Surrogate-model predictions

estimated HSE06 hybrid DFT gives the Na-Si pair (Na$_{\mathrm{In}}$–Si$_{\mathrm{In}}$) in InGaZnO$_{4}$ (indium gallium zinc oxide) (P2/m) (an ordered alloy) (remark: shallow levels aren't counted) an ε(+/0) − E$_{v}$ of 0.45 eV.

ML-predicted HSE06 hybrid DFT predicts that the Be-Sn pair (Be$_{\mathrm{Zn}}$–Sn$_{\mathrm{Zn}}$) in ZnO (zinc monoxide) has an association energy (neutral pair from neutral constituents, energy released on pairing) of 0.2 eV.

ML-HSE06 hybrid DFT predicts that Co$_{\mathrm{i}}$ migration in YF$_{3}$ (yttrium(III) fluoride) (Pnma) (orthorhombic, q=+1) has a migration barrier of 1.25 eV.

estimated HSE06 hybrid DFT gives the Cu-Na pair (Cu$_{\mathrm{Ga}}$–Na$_{\mathrm{Ga}}$) in GaAs (gallium monoarsenide) an association energy (E$_{F}$ at the CBM, energy released on pairing) of -1.1 eV.

estimated HSE06 hybrid DFT predicts that the Mo-Ti pair (Mo$_{\mathrm{Ga}}$–Ti$_{\mathrm{Ga}}$) in monoclinic gallium sesquioxide has an association energy (Mo$_{\mathrm{Ga}}^{3+}$ + Ti$_{\mathrm{Ga}}^{+}$ → (Mo$_{\mathrm{Ga}}$–Ti$_{\mathrm{Ga}}$)$^{4+}$, energy released on pairing) of -1 eV.

ML-predicted HSE06 hybrid DFT predicts that the Mn-O pair (Mn$_{\mathrm{i}}$–O$_{\mathrm{i}}$) in Si (elemental silicon) has an association energy (Mn$_{\mathrm{i}}^{2+}$ + O$_{\mathrm{i}}^{0}$ → (Mn$_{\mathrm{i}}$–O$_{\mathrm{i}}$)$^{2+}$, energy released on pairing) of 0.62 eV.

ML-predicted HSE06 hybrid DFT predicts that the C-Zr pair (C$_{\mathrm{Ge}}$–Zr$_{\mathrm{Ge}}$) in Ge (germanium) has an association energy (neutral pair from neutral constituents, energy released on pairing) of 0.63 eV.

estimated r2SCAN meta-GGA gives Mo$_{\mathrm{i}}$ migration in ZrO$_{2}$ (zirconium(IV) oxide) (P4$_{2}$/nmc) (tetragonal, q=+2) a migration barrier of 2.16 eV.

estimated HSE06 hybrid DFT gives the Ag-Be pair (Ag$_{\mathrm{Al}}$–Be$_{\mathrm{Al}}$) in AlN (aluminium nitride) an association energy (Ag$_{\mathrm{Al}}^{0}$ + Be$_{\mathrm{Al}}^{-}$ → (Ag$_{\mathrm{Al}}$–Be$_{\mathrm{Al}}$)$^{-}$, energy released on pairing) of 0.46 eV.

surrogate HSE06 hybrid DFT predicts that the Cl-N pair (Cl$_{\mathrm{C}}$–N$_{\mathrm{C}}$) in 4H-carborundum (P6$_{3}$mc) has an association energy (Cl$_{\mathrm{C}}^{3+}$ + N$_{\mathrm{C}}^{+}$ → (Cl$_{\mathrm{C}}$–N$_{\mathrm{C}}$)$^{4+}$, energy released on pairing) of -1.28 eV.

surrogate r2SCAN meta-GGA gives P migration by the interstitial mechanism in In2O3 (Ia-3) (bixbyite, charge -1) a migration barrier of 1.65 eV.

surrogate HSE06 hybrid DFT gives B on Si's site next to P on Hf's site in HfSiO4 (I41/amd) an association energy (B$_{\mathrm{Si}}^{-}$ + P$_{\mathrm{Hf}}^{-}$ → (B$_{\mathrm{Si}}$–P$_{\mathrm{Hf}}$)$^{2-}$, energy released on pairing) of 0.07 eV.

ML-predicted HSE06 hybrid DFT gives Ta on Hf's site next to Te on O's site in monoclinic HfO2 (P21/c) an association energy (Ta$_{\mathrm{Hf}}^{0}$ + Te$_{\mathrm{O}}^{0}$ → (Ta$_{\mathrm{Hf}}$–Te$_{\mathrm{O}}$)$^{0}$, energy released on pairing) of 0.58 eV.

surrogate HSE06 hybrid DFT predicts that the N-O pair (N$_{\mathrm{i}}$–O$_{\mathrm{i}}$) in quartz (silicon(IV) oxide) (P3$_{2}$21) has an association energy (neutral pair from neutral constituents, energy released on pairing) of 2.68 eV.

estimated HSE06 hybrid DFT gives the Sc-Ti pair (Sc$_{\mathrm{Sn}}$–Ti$_{\mathrm{Sn}}$) in rutile tin(IV) oxide an association energy (neutral pair from neutral constituents, energy released on pairing) of 0.43 eV.

surrogate r2SCAN meta-GGA gives diffusion of the Br$_{\mathrm{Zr}}$-V$_{\mathrm{Zr}}$ complex in ZrN (zirconium(III) nitride) (Fm$\bar{3}$m) (rock-salt) a migration barrier of 3.76 eV.

surrogate HSE06 hybrid DFT gives the Co-Na pair (Co$_{\mathrm{i}}$–Na$_{\mathrm{i}}$) in rutile titanium(IV) oxide (P4$_{2}$/mnm) (remark: shallow levels aren't counted) an ε(2+/+) − E$_{v}$ of 3.1 eV.

ML-predicted HSE06 hybrid DFT gives the Ge-Co pair (Ge$_{\mathrm{Ga}}$–Co$_{\mathrm{i}}$) in GaN (gallium mononitride) an association energy (neutral pair from neutral constituents, energy released on pairing) of -0.36 eV.

ML-HSE06 hybrid DFT predicts that the C-Nb pair (C$_{\mathrm{N}}$–Nb$_{\mathrm{Si}}$) in Si$_{2}$N$_{2}$O (disilicon dinitride oxide) (Cmc2$_{1}$) (remark: shallow levels aren't counted) has an ε(-/2-) − E$_{v}$ of 5.36 eV.

ML-estimated HSE06 hybrid DFT predicts that the Sn-Cl pair (Sn$_{\mathrm{La}}$–Cl$_{\mathrm{i}}$) in A-type lanthanum sesquioxide (remark: shallow levels aren't counted) has an E$_{c}$ − ε(0/2-) of 1.52 eV.

ML-r2SCAN meta-GGA predicts that Zr$_{\mathrm{i}}$ migration in SnO (tin(II) oxide) (P4/nmm) (tetragonal, q=+3) has a migration barrier of 1.25 eV.

ML-HSE06 hybrid DFT predicts that the Be-Lu pair (Be$_{\mathrm{Sr}}$–Lu$_{\mathrm{Sr}}$) in tetragonal strontium titanium trioxide (I4/mcm) (remark: shallow levels aren't counted) has an ε(2+/+) − E$_{v}$ of 0.41 eV.

ML-HSE06 hybrid DFT gives the Cl-Ni pair (Cl$_{\mathrm{i}}$–Ni$_{\mathrm{i}}$) in 2H-moly disulfide (remark: shallow levels aren't counted) an ε(2+/+) − E$_{v}$ of 0.2 eV.

ML-HSE06 hybrid DFT predicts that Zn on Ca's site next to interstitial H in CaF2 (Fm-3m) (remark: shallow levels aren't counted) has an ε(2+/+) − E$_{v}$ of 0.68 eV.

ML-predicted HSE06 hybrid DFT predicts that the Hf-Lu pair (Hf$_{\mathrm{Al}}$–Lu$_{\mathrm{Al}}$) in α-aluminum(III) oxide has an association energy (neutral pair from neutral constituents, energy released on pairing) of 0.54 eV.

ML-HSE06 hybrid DFT predicts that the C-Cl pair (C$_{\mathrm{P}}$–Cl$_{\mathrm{P}}$) in GaP (gallium monophosphide) has an association energy (C$_{\mathrm{P}}^{-}$ + Cl$_{\mathrm{P}}^{+}$ → (C$_{\mathrm{P}}$–Cl$_{\mathrm{P}}$)$^{0}$, energy released on pairing) of 0.48 eV.

ML-estimated HSE06 hybrid DFT gives the C-La pair (C$_{\mathrm{Zr}}$–La$_{\mathrm{Zr}}$) in HfZrO$_{4}$ (hafnium zirconate) (Pc) (an ordered alloy) an association energy (E$_{F}$ at the CBM, energy released on pairing) of 0.13 eV.

ML-estimated HSE06 hybrid DFT gives the B-Mn pair (B$_{\mathrm{Ga}}$–Mn$_{\mathrm{i}}$) in GaSb (gallium(III) antimonide) an association energy (B$_{\mathrm{Ga}}^{0}$ + Mn$_{\mathrm{i}}^{+}$ → (B$_{\mathrm{Ga}}$–Mn$_{\mathrm{i}}$)$^{+}$, energy released on pairing) of 0.19 eV.

ML-estimated r2SCAN meta-GGA gives diffusion of the Hf$_{\mathrm{B}}$-V$_{\mathrm{B}}$ complex in BAs (boron monoarsenide) (F$\bar{4}$3m) (zinc-blende, q=0) a migration barrier of 4.08 eV.

estimated HSE06 hybrid DFT gives O on C's site next to interstitial C in C (Fd-3m) (remark: shallow levels aren't counted) an ε(-/2-) − E$_{v}$ of 5.13 eV.

ML-predicted HSE06 hybrid DFT predicts that the As-Co pair (As$_{\mathrm{Ge}}$–Co$_{\mathrm{Ge}}$) in zinc-blende SiGe (F$\bar{4}$3m) (an ordered alloy) (remark: shallow levels aren't counted) has an ε(+/0) − E$_{v}$ of 0.38 eV.

estimated r2SCAN meta-GGA gives He$_{\mathrm{i}}$ migration in Nb (columbium) a migration barrier of 0.13 eV.